| Crystal | Symmetry | Case | Theory | Remark | Result |
|---|---|---|---|---|---|
| SrCo2(V2O7)2 | P-1 | (001) surface, from the bulk band edges | ML-HSE06 hybrid DFT | - | ionisation energy 7.5 eV |
| SnGeSe₂ | P2₁/c, no. 14 | - | ML-HSE06 hybrid DFT | - | estimated electronic band gap 1.2 eV |
| Sn₃PdNi₂Sc₃ | P6̄2m, no. 189 | (213̄1) surface | an ML model of the study of adsorption in HSE06 (starting from r2SCAN's structures) | - | hybrid-DFT (HSE06) adsorption energy for *N -1.1 eV |
| AuBa–a-HfSiO₄ interface, with 7 O/nm² at the interface | - | - | ML-r2SCAN meta-GGA | a learned potential made the glass | unrelaxed work of separation 2.1 J m⁻² |
| BeSiAs2 | Pna21 | (110) surface | ML-r2SCAN meta-GGA | - | ionisation energy 5.2 eV |
| Ga₂RuCa | Cmcm, no. 63 | - | ML-r2SCAN meta-GGA | - | estimated electronic band gap 0.0 eV |
| Hf6PtC4 | C2/m | - | ML-r2SCAN+rVV10 | - | incompressibility 199 GPa |
| a-HfO₂–In₂AsP interface | - | - | ML-r2SCAN with hybrid band edges | a learned potential made the glass; this method failed a lab check | conduction band lineup (insulator measured from the semiconductor) 3.0 eV |
| I4̄2m Cu₂WS₄(001) with a Pm3̄n Nb₃Pt(100) overlayer | - | - | ML-r2SCAN+rVV10 | this method failed a lab check | work of separation 2.0 J m⁻² |
| amorphous aluminum-germanium-tellurium (31 at.% Al, 29 at.% Ge and 40 at.% Te) | - | - | ML-r2SCAN+rVV10 | a learned potential made the glass | Young modulus 46 GPa |
| P63/mmc Zr(0001) on F-43m ScNiBi(100) | - | - | ML-r2SCAN+rVV10 | this method failed a lab check | work of separation 2.9 J m⁻² |
| tricalcium disilicate (Ca₃Si₂O₇) | I4/mmm, no. 139 | - | ML-GW (G0W0@r2SCAN) | - | estimated electronic band gap 7.4 eV |